Surrogate-model predictions for known or invented materials (not simulated directly)

When Ag₂TeSe₂ [C2/m, #12] is calculated with ML-r2SCAN+rVV10, the electronic density of states at the Fermi level N(EF) is 0.243 per eV per atom.
When Au₄LaAs [P4mm, #99] is calculated with ML-r2SCAN, the electronic density of states at the Fermi level N(EF) is 0.290 per eV per atom.
We ran ML-r2SCAN on Ti₂Cr₄Si₅ [Ibam, #72] and found that its electronic density of states at the Fermi level N(EF) is 0.553 per eV per atom.
We ran ML-r2SCAN+rVV10 on VTeS₄ [P-1, #2] and found that its electronic density of states at the Fermi level N(EF) is 0.179 per eV per atom.
When Sc5Al3Ga6B2W [R32] is calculated with ML-r2SCAN, the electronic density of states at the Fermi level N(EF) is 0.373 per eV per atom.
We ran ML-r2SCAN on MgPtBi [Pnma] and found that its electronic density of states at the Fermi level N(EF) is 0.334 per eV per atom.
When Ti2FeCo2CuIn2 [P-4m2] is calculated with ML-r2SCAN, the electronic density of states at the Fermi level N(EF) is 0.457 per eV per atom.
When Y₃RhO₂ [C2/m, #12] is calculated with ML-r2SCAN, the electronic density of states at the Fermi level N(EF) is 0.385 per eV per atom.
When Sr₂PtSn₄ [Amm2, #38] is calculated with ML-r2SCAN, the electronic density of states at the Fermi level N(EF) is 0.423 per eV per atom.
When Er₂Zn₃Co₃Ni₄Pt₂ [P1, #1] is calculated with ML-r2SCAN, the electronic density of states at the Fermi level N(EF) is 0.577 per eV per atom.
We ran ML-r2SCAN on WCrNi₁₄ [P4/mmm, #123] and found that its electronic density of states at the Fermi level N(EF) is 1.19 per eV per atom.
We ran ML-r2SCAN on Mg₂RhAu₄ [I4/mmm, #139] and found that its electronic density of states at the Fermi level N(EF) is 0.314 per eV per atom.
We ran ML-r2SCAN on Li3Al3ZnCrIr6 [P-6m2] and found that its electronic density of states at the Fermi level N(EF) is 0.309 per eV per atom.
We ran ML-r2SCAN on Ca2CoCu4Ge3 [P-4m2] and found that its electronic density of states at the Fermi level N(EF) is 0.382 per eV per atom.
When Cd₃Co₅ [I4/mmm, #139] is calculated with ML-r2SCAN, the electronic density of states at the Fermi level N(EF) is 0.528 per eV per atom.
We ran ML-r2SCAN+U on Ni₆TaS₁₂ [R-3, #148] and found that its electronic density of states at the Fermi level N(EF) is 0.297 per eV per atom.
When Ba₈Sr₂₁Ca₃Ni₄ [Pm-3m, #221] is calculated with ML-r2SCAN+rVV10, the electronic density of states at the Fermi level N(EF) is 0.707 per eV per atom.
When RhAlIrO₆ [P-6m2, #187] is calculated with ML-r2SCAN, the electronic density of states at the Fermi level N(EF) is 0.336 per eV per atom.
We ran ML-r2SCAN on YbNbGe [P-62m] and found that its electronic density of states at the Fermi level N(EF) is 1.22 per eV per atom.
We ran ML-r2SCAN on AcRe₂GeAs [I4mm, #107] and found that its electronic density of states at the Fermi level N(EF) is 0.531 per eV per atom.
We ran ML-r2SCAN+rVV10 on MoAs [P-6m2, #187] and found that its electronic density of states at the Fermi level N(EF) is 0.417 per eV per atom.
We ran ML-r2SCAN on Sc₄Rh₂Ir [R-3m, #166] and found that its electronic density of states at the Fermi level N(EF) is 0.551 per eV per atom.
When AgGaIn5 [P4/mmm] is calculated with ML-r2SCAN, the electronic density of states at the Fermi level N(EF) is 0.405 per eV per atom.
When Ti₂InSe [P3m1, #156] is calculated with ML-r2SCAN, the electronic density of states at the Fermi level N(EF) is 0.635 per eV per atom.